Estimates, from a fitted model

For each compound: ML-estimated bandgap [eV]; ML-estimated volume per atom [Å³]; ML-estimated bulk modulus [GPa]; ML-estimated highest optical phonon frequency [meV]; ML-estimated elastic modulus [GPa]
MnSn$_{2}$Se$_{4}$ [R$\bar{3}$m, rhombohedral] | 0.68 25 38.3 26.3 44.5
O$_{6}$SSn$_{3}$ | 3.07 15.0 67 108 86
Cu$_{2}$HgSn$_{0.85}$Ge$_{0.15}$S$_{4}$ [I$\bar{4}$2m, tetragonal] | 0.97 21 69 45.0 65
Ga$_{0.19}$Ge$_{0.81}$V$_{4}$S$_{8}$ | 0.34 17.5 85 56.7 103
Mg$_{0.8648}$Ni$_{0.0552}$Ga$_{2}$O$_{4}$ | 4.61 10.2 190 92.3 236
Tm2Se4S11 | 1.92 24 18.9 57.4 27.6
NaBa$_{4}$B$_{3}$O$_{9}$ | 5.07 14.7 64 154 72
Fe$_{2}$As$_{0.8}$Sb$_{1.2}$Se$_{5}$ | 0.60 23 35.0 36.3 44.6
CuNbO$_{2}$ | 1.19 12.0 151 86.7 160
K2AgBiBr4.9I1.1 | 2.21 35 20.5 22.7 20.3
TlSrBr$_{3}$ | 3.76 34 19.3 18.7 23.5
Bi$_{1.99}$Ag$_{0.02}$Se$_{2.98}$ | 0.39 28 40.6 21.1 47.4
Ga$_{2}$Os [Pnnm, orthorhombic] | 0.52 14.3 192 36.1 265
MnCN$_{2}$ [Pna2$_{1}$, orthorhombic] | 3.56 12.0 88 243 83
Zn$_{4}$FeSe$_{5}$ [F$\bar{4}$3m, cubic] | 2.23 23 60 30.0 67
Ba$_{0.8}$Sr$_{0.2}$VPO$_{6}$ | 2.85 13.5 68 148 88
YNaZrS$_{4}$ | 2.44 24 47.3 45.9 55
RbEuCl$_{3}$ | 3.05 33 22.7 27.1 27.0
Zn0.9MoFe0.1Sb2O7 | 2.51 15.0 44.8 113 60
Sr$_{2}$NbRhO$_{6}$ | 1.94 12.5 170 102 194
K3GdV2O8 | 3.61 16.5 49.8 114 61
ZrCa5B2O10 [Pnma] | 5.57 12.9 99 156 125
Cs$_{3}$Sb$_{0.64}$I$_{1.36}$Cl$_{9}$ | 2.29 33 10.2 40.0 13.5
RbLu$_{7}$Se$_{11}$ [Cmce, orthorhombic] | 1.75 28 48.7 26.9 62
AlMo$_{4}$Se$_{4}$Te$_{4}$ | 0.41 23 70 48.2 82
RbGd$_{2}$Li$_{0.2}$Cu$_{0.8}$S$_{4}$ | 2.11 24 54 42.5 71
Na$_{2}$SnSe$_{3}$ | 2.27 28 21.6 30.7 25.7
Na$_{2}$La$_{2}$Tl$_{6}$Ni$_{9}$S$_{16}$ | 0.99 21 46.3 47.0 59
Na$_{7}$ErHg$_{9}$O$_{14}$ | 2.44 15.8 53 83.9 51
VCl$_{5}$ | 1.89 26 9.5 64.2 14.9
Zn$_{3}$Ti$_{2}$(SiO$_{4}$)$_{3}$ | 2.39 10.3 152 119 181
Cd$_{2}$C$_{0.9}$B$_{0.1}$O$_{4}$ | 3.93 12.2 103 200 74